Machine-learning estimates, not calculations

{"compound": "germanium", "system": "complex of an empty Ge lattice site and the Fe_i defect at nearest-neighbour separation", "method": "ML-estimated HSE06", "binding energy of the -1 complex [eV]": 1.79}
{"compound": "low quartz (SiO2)", "system": "vacancy left by a missing O atom directly beside the Fe_Si substitutional defect", "method": "surrogate HSE06", "binding energy with pair and constituents neutral [eV]": 2.42}